Estimates for ideal, clean interfaces

Cu(100) (Fm-3m) on top of Gd2BiO2(103) (I4/mmm); estimated r²SCAN+rVV10; W_sep: 1.52 J/m2
W5Si3(101) (I4/mcm) on top of GeO2(10-10) (P3121); estimated r²SCAN+rVV10 (remark: this method failed a lab check: work of separation); W_sep: 3.12 J/m2
ZrC(100) (Fm-3m) on top of Ti3InN(100) (Pm-3m); estimated r²SCAN+rVV10; W_sep: 2.73 J/m2
SrMg2As2(0001) (P-3m1) on top of BaSiO3(001) (P212121); estimated r²SCAN+rVV10; W_sep: 0.81 J/m2
GaP(111)B (F-43m) on top of Nd2O3(01-11) (P-3m1); estimated r²SCAN+rVV10; W_sep: 1.17 J/m2
P-6m2 GaSe(0001) on Pnma SrZnO2(100); estimated r²SCAN+rVV10; W_sep: 0.27 J/m2
NdPt2(100) (Fd-3m) on top of SrBi2Ta2O9(100) (Cmc21); estimated r²SCAN+rVV10 (remark: this method failed a lab check: work of separation); W_sep: 2.97 J/m2
TaNi2(110) (I4/mmm) on top of RbErS2(10-14) (R-3m); estimated r²SCAN+rVV10 (remark: this method failed a lab check: work of separation); W_sep: 1.51 J/m2
NiS(02-21) (R3m) on top of Ti3Se4(10-10) (P63/m); estimated r²SCAN+rVV10; W_sep: 1.79 J/m2
Hf(0001) deposited on Hf-terminated SrHfO3(010); estimated r²SCAN+rVV10 (remark: this method failed a lab check: a work of adhesion's change between two substrates); W_sep: 1.97 J/m2
MgGeO3(11-1) (C2/c) on top of Na2O(111) (Fm-3m); estimated r²SCAN+rVV10; W_sep: 1.26 J/m2
Ru(0001) on Sn-ended CaSnO3(010) (orthorhombic perovskite structure); estimated r²SCAN+rVV10 (remark: this method failed a lab check: a work of adhesion's change between two substrates); W_sep: 2.34 J/m2
Fd-3m LiGa(110) on Pm-3m BaZrO3(110); estimated r²SCAN+rVV10 (remark: this method failed a lab check: work of separation); W_sep: 1.38 J/m2
LaPd3(110) (Pm-3m) on top of LaGa2(0001) (P6/mmm); estimated r²SCAN+rVV10; W_sep: 2.77 J/m2
K(100) (Im-3m) on top of FeNi3(100) (Pm-3m); estimated r²SCAN+rVV10; W_sep: 1.1 J/m2
TaP(103) (I41md) on top of Ag3AsS4(010) (Pmn21); estimated r²SCAN+rVV10 (remark: this method failed a lab check: work of separation); W_sep: 1.11 J/m2